CsRbS4W in P21/m
functional: ML-HSE06
estimated VBM–CBM gap: 2.97 eV